Predictions of a model fitted to DFT for known or invented materials (not calculations).

Crystal; Symmetry; Theory; Pressure coefficient of the band gap dE_g/dP [meV/GPa]
La₂MnInO₆; P2₁/c; ML-r2SCAN+U; -19
Hf₃O₄H₄; P-31m; ML-r2SCAN; 0
BaSr₂HgO₄; Cmcm; ML-r2SCAN; 28
PtO (platinous oxide); P2₁2₁2₁; ML-r2SCAN; 10
YGaF₆; Fm-3m; ML-r2SCAN; 70
Na2MnF6; P-3m1; ML-r2SCAN+U; 7
Ba2W3O8; P63mc; ML-r2SCAN+U; 1
CaGeO2(O2); P2/c; ML-r2SCAN; 28
Ba₃GaMo₂O₉; Cm; ML-r2SCAN+U; -11
Rb2NbF6; P-3m1; ML-r2SCAN; -6
CoAlTeO₆; C2/c; ML-r2SCAN+U; 13
Ga₆CrO₁₂; R-3; ML-r2SCAN; 4
Cs₃SbSe₄; Pnma; ML-r2SCAN+rVV10; 43
Cr₉In₃Ga₂Se₄S₁₅; P1; ML-r2SCAN; -5
LiTlLa2Mo4O16; I4mm; ML-r2SCAN; -144
Ca₂GeCrO₆; P-1; ML-r2SCAN+U; 2
Ca₂ZnWN₄; I-42m; ML-r2SCAN; 15
Cs2SiTe4; C2/m; ML-r2SCAN+rVV10; -100
RbAsSe₂; P2₁/c; ML-r2SCAN+rVV10; -32
C₅H₉CdBrN₂S₃; P-1; ML-r2SCAN+rVV10; -13
CdSeO₄ (cadmium selenate); P2₁/c; ML-r2SCAN; 30
Ta₂O(SO₄)₂; P4₁2₁2; ML-r2SCAN; 34
RuP₂ (ruthenium diphosphide); Pnnm; ML-r2SCAN; 0
Ge₄Te₃; Pnnm; ML-r2SCAN+rVV10; -140
AsNbO₄; P2/c; ML-r2SCAN; -6
Ta2PdIrSn2; Pm; ML-r2SCAN; -1
Fr6CaCl8; R-3; ML-r2SCAN+rVV10; 143
Li₅H₂₉I₂O₂₄; P-1; ML-r2SCAN+rVV10; 15
TlBr₃ (thallic bromide); C2/m; ML-r2SCAN+rVV10; -106
CuGa2GeO6; C2/c; ML-r2SCAN+U; -5
Be₂ZrF₈; Cccm; ML-r2SCAN+U; 36